Estimated by a model fitted to DFT

ML-estimated DFT-HSE06 predicts that the Si–Sn complex (Si_{O}–Sn_{Al}) in rhombohedral AlLaO3 has a binding energy of the complex (neutral defects, isolated defects minus complex) of 2.41 eV.

surrogate DFT-HSE06 predicts that the Cu–Sr complex (Cu_{Ga}–Sr_{Ga}) in GaAs has a binding energy of the complex (Cu_{Ga}⁰ + Sr_{Ga}⁰ -> (Cu_{Ga}-Sr_{Ga})⁰, isolated defects minus complex) of 0.55 eV.

ML-predicted DFT-HSE06 gives Nb on Be's site next to Te on O's site in wurtzite BeO (P63mc) a binding energy of the complex (Nb_{Be}³⁺ + Te_{O}²⁺ -> (Nb_{Be}-Te_{O})⁵⁺, isolated defects minus complex) of -2.03 eV.

ML-predicted DFT-r2SCAN predicts that migration of the Cr_{Zr}–Vac_{Zr} pair in rock-salt ZrN has a migration barrier of 3.73 eV.

ML-predicted DFT-HSE06 gives Y on Sn's site next to Zn on Sn's site in α-SnO (P4/nmm) a binding energy of the complex (Y_{Sn}⁺ + Zn_{Sn}⁰ -> (Y_{Sn}-Zn_{Sn})⁺, isolated defects minus complex) of 0.14 eV.

ML-DFT-HSE06 gives the Al–Ga complex (Al_{Ti}–Ga_{Sr}) in tetragonal TiSrO3 (remark: shallow levels aren't counted) a (0/2-) charge transition level above the VBM of 3.22 eV.

estimated DFT-HSE06 gives Cl on C's site next to Hf on C's site in 4H-SiC (P63mc) a binding energy of the complex (Cl_{C}⁻ + Hf_{C}⁰ -> (Cl_{C}-Hf_{C})⁻, isolated defects minus complex) of 0.57 eV.

ML-predicted DFT-HSE06 predicts that the Mn–Sr complex (Mn_{Hf}–Sr_{Hf}) in monoclinic HfO2 has a binding energy of the complex (Mn_{Hf}⁰ + Sr_{Hf}²⁻ -> (Mn_{Hf}-Sr_{Hf})²⁻, isolated defects minus complex) of 0.48 eV.

estimated DFT-HSE06 predicts that the P–Zr complex (P_{Si}–Zr_{Si}) in β-Si3N4 (remark: shallow levels aren't counted) has a (2-/3-) charge transition level above the VBM of 5 eV.

surrogate DFT-HSE06 predicts that the Cl–I complex (Cl_{Se}–I_{Se}) in 2H-WSe2 (P63/mmc, No. 194) has a binding energy of the complex (Cl_{Se}⁰ + I_{Se}⁺ -> (Cl_{Se}-I_{Se})⁺, isolated defects minus complex) of 0.07 eV.

estimated DFT-HSE06 predicts that the N–O complex (N_{Se}–O_{i}) in ZnSe has a binding energy of the complex (p-type limit, E_F = E_v, isolated defects minus complex) of 1.19 eV.

estimated DFT-HSE06 predicts that the As–C complex (As_{Ca}–C_{Ca}) in cubic CaF2 (remark: shallow levels aren't counted) has a (-/3-) charge transition level above the VBM of 6.95 eV.

ML-estimated DFT-HSE06 predicts that the Cd–P complex (Cd_{Ga}–P_{Ga}) in GaSb has a binding energy of the complex (p-type limit, E_F = E_v, isolated defects minus complex) of 0.52 eV.

ML-DFT-HSE06 gives the Be–N complex (Be_{Al}–N_{i}) in AlN a binding energy of the complex (Be_{Al}⁰ + N_{i}²⁺ -> (Be_{Al}-N_{i})²⁺, isolated defects minus complex) of 2.51 eV.

ML-predicted DFT-HSE06 predicts that the F–Fe complex (F_{i}–Fe_{i}) in Si has a binding energy of the complex (neutral defects, isolated defects minus complex) of 1.26 eV.

ML-DFT-HSE06 predicts that the Be–Cu complex (Be_{C}–Cu_{i}) in cubic diamond (C) has a binding energy of the complex (Be_{C}⁻ + Cu_{i}⁺ -> (Be_{C}-Cu_{i})⁰, isolated defects minus complex) of 3.17 eV.

ML-predicted DFT-HSE06 predicts that the F–Ni complex (F_{i}–Ni_{i}) in h-BN (remark: shallow levels aren't counted) has a (+/0) charge transition level above the VBM of 1.61 eV.

ML-estimated DFT-HSE06 predicts that the Cu–Mn complex (Cu_{i}–Mn_{i}) in ZnTe (remark: shallow levels aren't counted) has an acceptor ionization energy (0/-) of 2.05 eV.

ML-estimated DFT-HSE06 predicts that Fe_{i} migration in MgO (q=+1) has a migration barrier of 0.22 eV.

ML-estimated DFT-r2SCAN gives Cu_{i} migration in α-quartz GeO2 (q=0) a migration barrier of 0.25 eV.

ML-estimated DFT-HSE06 predicts that the Hf–In complex (Hf_{Zn}–In_{i}) in monoclinic ZnGaInO4 (P2/m, No. 10) (alloy in an ordered configuration) has a binding energy of the complex (neutral defects, isolated defects minus complex) of -0.1 eV.

ML-DFT-HSE06 predicts that the Sc–N complex (Sc_{Si}–N_{i}) in α-quartz SiO2 (P3221, No. 154) has a binding energy of the complex (Sc_{Si}⁰ + N_{i}⁺ -> (Sc_{Si}-N_{i})⁺, isolated defects minus complex) of 2.29 eV.

surrogate DFT-HSE06 predicts that the Nb–Sc complex (Nb_{Zn}–Sc_{Zn}) in ZnO has a binding energy of the complex (Nb_{Zn}⁺ + Sc_{Zn}⁺ -> (Nb_{Zn}-Sc_{Zn})²⁺, isolated defects minus complex) of -0.33 eV.

ML-predicted DFT-r2SCAN gives In migration by the vacancy mechanism in Ta (Im-3m) (bcc, on Ta's site, paired with a vacancy of Ta) a migration barrier of 1 eV.

ML-predicted DFT-HSE06 gives Sb on Ga's site next to interstitial Ga in β-Ga2O3 (C2/m) (remark: shallow levels aren't counted) a (5+/3+) charge transition level above the VBM of 2.16 eV.

estimated DFT-HSE06 predicts that the Be–vacancy complex (Be_{In}–Vac_{In}) in cubic In2O3 has a binding energy of the complex (Be_{In}⁺ + Vac_{In}⁰ -> (Be_{In}-Vac_{In})⁺, isolated defects minus complex) of 1.45 eV.

ML-estimated DFT-HSE06 gives Ba on Y's site next to interstitial Cu in cubic Y2O3 (Ia-3) a binding energy of the complex (Ba_{Y}⁻ + Cu_{i}⁻ -> (Ba_{Y}-Cu_{i})²⁻, isolated defects minus complex) of -0.05 eV.

ML-estimated DFT-HSE06 predicts that the F–F complex (F_{P}–F_{i}) in InP has a binding energy of the complex (F_{P}²⁺ + F_{i}⁻ -> (F_{P}-F_{i})⁺, isolated defects minus complex) of 2.04 eV.

surrogate DFT-HSE06 gives the Cl–K complex (Cl_{N}–K_{i}) in GaN a binding energy of the complex (n-type limit, E_F = E_c, isolated defects minus complex) of 0.13 eV.

ML-estimated DFT-HSE06 gives the O–F complex (O_{As}–F_{i}) in cubic BAs (F-43m, No. 216) a binding energy of the complex (O_{As}⁺ + F_{i}⁻ -> (O_{As}-F_{i})⁰, isolated defects minus complex) of 2.18 eV.

estimated DFT-HSE06 predicts that the Ga–Hf complex (Ga_{Si}–Hf_{Si}) in sinoite (Si2N2O) (remark: shallow levels aren't counted) has a (+/0) charge transition level above the VBM of 0.08 eV.

ML-DFT-HSE06 gives the vacancy–Cu complex (Vac_{Si}–Cu_{i}) in zinc-blende SiGe (F-43m, No. 216) (alloy in an ordered configuration) a binding energy of the complex (n-type limit, E_F = E_c, isolated defects minus complex) of 1.81 eV.